Rough figures, taken from calculations and perturbed at random.

Property: E(solute at interface) − E(solute in bulk Al0.5Ga0.5As); system: substitutional Sb on the As site at the Al0.5Ga0.5As/GaAs(001) interface (1.56 × 10¹⁴ atoms per square centimeter); approximate hybrid DFT (HSE06) value: about -0.13 eV.
The E(solute at interface) − E(solute in bulk GaAs) obtained with approximate DFT (r2SCAN) for C in place of As at the interface of AlAs on GaAs(001) (1.56×10¹⁴ per cm²) is -0.45 eV.
According to approximate DFT (r2SCAN), the interface segregation energy E_seg with respect to bulk Ge for N substituting for Ge at the interface between GaAs and the Ge(001) substrate (0.78 × 10¹⁴ atoms per square centimeter) equals -0.6 eV.
In this work, the E(solute at interface) − E(solute in bulk GaN) for substitutional Bi on the N site at the Al0.25Ga0.75N/GaN(0001) interface (2.85 × 10¹⁴ atoms per square centimeter) at the approximate DFT (r2SCAN) level is -0.04 eV.
The table lists the approximate DFT (r2SCAN) interface segregation energy E_seg with respect to bulk Ge for Al in place of Ge at the interface of GaAs on Ge(001) (0.78×10¹⁴ per cm²) as about -0.63 eV.
Evaluating the E(solute at interface) − E(solute in bulk InP) for N in place of As or P at the interface of In0.5Al0.5As on InP(001) (1.43×10¹⁴ per cm²) with approximate DFT (r2SCAN) gives about -0.4 eV.
Estimated interface segregation energy E_seg with respect to bulk Si for the oxygen interstitial defect at the interface formed by Si0.75Ge0.25 on the (110) face of silicon (0.6 × 10¹⁴ atoms per square centimeter) (remark: the alloy is an ordered stand-in) (approximate DFT (r2SCAN)): -0.09 eV.
Evaluating the E(solute at interface) − E(solute in bulk Si0.75Ge0.25) for the Si-on-Si0.75Ge0.25(001) heterojunction with Mg incorporated on an interfacial Ge or Si lattice site (0.83 × 10¹⁴ atoms per square centimeter) (remark: the alloy is an ordered stand-in) with approximate DFT (r2SCAN) gives about 0.04 eV.
The interface segregation energy E_seg with respect to bulk Si obtained with approximate DFT (r2SCAN) for N in place of Ge or Si at the interface of Si0.75Ge0.25 on Si(001) (1.69×10¹⁴ per cm²) (remark: another sort of site lies lower; the alloy is an ordered stand-in; a nearly equal site gives another shift) is -0.18 eV.
The short answer is that the approximate DFT (r2SCAN) E(solute at interface) − E(solute in bulk In0.5Al0.5P) for manganese incorporated on aluminum, gallium or indium sites at the interface between In0.5Al0.5P and the In0.5Ga0.5P(001) substrate (1.55 × 10¹⁴ atoms per square centimeter) is -0.1 eV.
Going by approximate DFT (r2SCAN), the interface segregation energy E_seg with respect to bulk Ge for Si0.5Ge0.5 on Ge(001) with a substitutional Mg impurity (Ge or Si site) at the interface (0.78 × 10¹⁴ atoms per square centimeter) (remark: the alloy is an ordered stand-in) should be about 0.06 eV.
